Predictions of a model fitted to DFT for known or invented materials (not calculations).

With ML-r2SCAN+rVV10, we obtain for a-Sn₀.₆₈Te₀.₃₂O₂ (remark: a learned potential made the glass) a Young's modulus of 90 GPa.
With ML-r2SCAN+rVV10, we obtain for a-SiZrPOxNy (Si:Zr:P = 61:31:8, O:N = 80:20) (remark: a learned potential made the glass) a Young's modulus of 98 GPa.
Calculations on a-As₆S₅₇Sb₅Se₃₂ with ML-r2SCAN+rVV10 (remark: a learned potential made the glass) yield a Young's modulus of 11.3 GPa.
Calculations on amorphous Sn62Zn31Hf7 oxide with ML-r2SCAN+rVV10 (remark: a learned potential made the glass) yield a Young's modulus of 123 GPa.
Calculations on a-Mg₀.₇₅Sn₀.₂₅O₁.₂₅ with ML-r2SCAN+rVV10 (remark: a learned potential made the glass) yield a Young's modulus of 131 GPa.
Calculations on a-SiBaZrOxNy (Si:Ba:Zr = 56:31:13, O:N = 74:26) with ML-r2SCAN+rVV10 (remark: a learned potential made the glass) yield a Young's modulus of 75 GPa.
With ML-r2SCAN+rVV10, we obtain for a-SiBaAlOxNy (Si:Ba:Al = 57:27:16, O:N = 29:71) (remark: a learned potential made the glass) a Young's modulus of 108 GPa.
Calculations on a-Hf₀.₄₈Si₀.₂W₀.₁₈Ta₀.₁₄O₂.₂₅ with ML-r2SCAN+rVV10 (remark: a learned potential made the glass) yield a Young's modulus of 82 GPa.
With ML-r2SCAN+rVV10, we obtain for a-Te₀.₆₈Zn₀.₁₇Si₀.₁Bi₀.₀₅O₁.₈₀₅ (remark: a learned potential made the glass) a Young's modulus of 47.4 GPa.
Calculations on B₂₈Fe₆₅Mo₇ amorphous alloy with ML-r2SCAN (remark: a learned potential made the glass; the modulus is about 15% above a fully relaxed glass's) yield a Young's modulus of 197 GPa.
With ML-r2SCAN+rVV10, we obtain for a-Al₃₁O₁₄Si₅₅ (mass density 2.331 g cm⁻³) (remark: a learned potential made the glass) a Young's modulus of 117 GPa.
Calculations on amorphous Zn60Si37Hf3 oxide with ML-r2SCAN+rVV10 (remark: a learned potential made the glass) yield a Young's modulus of 82 GPa.
With ML-r2SCAN+rVV10, we obtain for amorphous Ni76La18Zn6 oxide (remark: a learned potential made the glass) a Young's modulus of 91 GPa.
Calculations on amorphous Si61Ca19Al11B9 oxide with ML-r2SCAN+rVV10 (remark: a learned potential made the glass) yield a Young's modulus of 65 GPa.
Calculations on a-B₂₃H₉Ti₆₈ (mass density 2.292 g cm⁻³) with ML-r2SCAN+rVV10 (remark: a learned potential made the glass) yield a Young's modulus of 152 GPa.
With ML-r2SCAN+rVV10, we obtain for a-Al₄₇C₅₃ (mass density 1.996 g cm⁻³) (remark: a learned potential made the glass) a Young's modulus of 141 GPa.